These calculated values have been blurred a little, so none is exact.

What does approximate r2SCAN give for the E_seg,min of ruthenium in titanium at 400 K? -1.0 eV.
We report the approximate HSE06 metastable triple acceptor level (−2/−3) below E_c for H_i-C_O in monoclinic hafnium dioxide as about 2.34 eV.
Checked the approximate HSE06 transition level (+2/0) above E_v for Va_In-N_O in bixbyite indium sesquioxide (Ia-3) and got 2.51 eV.
Note that the approximate LDA (Quantum ESPRESSO, on a learned potential's structure) energy of segregation per defect for a Σ9(221) grain boundary in Rh with Cl in hole 1 and Si in hole 2 is about -0.92 eV.
Approximate r2SCAN puts the complex binding energy (energy released on pairing) for Va_In^{•} + H_i^{•} -> (Va_In-H_i)^{••} for a vacancy of In next to interstitial H in bixbyite In2O3 (Ia-3) (remark: the host may rearrange around v_In–H_i(+2); the host may rearrange around v_In(+1)) at 0.9 eV.
For reference, the approximate r2SCAN work of separation with slabs frozen at the interface geometry for the a-Al2O3/crystalline Zr3TaN4 interface, with 4.5 O/nm² at the interface (remark: a learned potential made the glass) is about 4.20 J/m^2.
Approximate HSE06 puts the transition level (+4/0) above E_v for N_O-B_Mg in MgO (magnesia) (Fm-3m) (remark: B_Mg–N_O(+4) has rearranged away from the named sites; B_Mg–N_O(+4) may not be converged) at about 2.2 eV.
As for orthorhombic Sb2Se3(101) with a tetragonal Bi2O2Se(103) overlayer, the conduction band step from Sb2Se3 to Bi2O2Se with approximate r2SCAN+rVV10 with HSE06 band edges comes out at about -0.55 eV.
